Approximate values from a learned model for possibly hypothetical materials (not simulated directly)

We ran ML-r2SCAN on Ba₃In₈CoSn₁₃ (P4/mmm) and found that its A^U is 0.6.